Estimates, from a fitted model

Columns: ML-estimated high-frequency permittivity; ML-estimated melting point [K]
EuNb0.15Co0.85O3 6.8 1849
Fe0.7Sn0.3Se 14.2 1140
Rb0.3Cs0.7FeW2O8 3.59 1338
Fe2AsO4Cl 3.43 1329
Zn6GdAs5 14.3 1414
EuBe2P2 9.6 1908
Br6Cd3GeI3Rb 4.21 667
pyrochlore Zr2Dy2O7 4.23 2541
FeAl2S4 5.9 1482
Mo2Al3La7O21 4.42 1917
antimony pentafluoride 2.03 374
Co3Rh0.2V1.8H2O9 4.24 1201
Ti4BaS9 9.8 1449
Li3YP2 8.8 1642
Ca3Fe2O6 4.49 1791
MnNd3O5 4.74 2202
Cs0.04Rb0.96Cl 2.19 961
Cd5SrS8 6.1 1201
K5SeBr9 3.25 707
Na6O9Se2 2.40 1023
RbGaSe2O8 2.81 952
Sn2Zn2Sb3P 14.5 855
Be0.8Zn0.2O 3.06 2046
Al2Ba4O7 3.41 1809
Er2Tl3Rh3S9 9.4 1394
Ga6Cd3Cs2Pr2S16 5.1 1331
SrMo3O10 4.16 1093
RbLiSe 3.78 1109
Os4FeP12 15.8 1693
V2KO5 4.07 1165
Rb8ZrO6 2.93 1120
Ni0.75Zn0.25Cr2O4 4.72 2242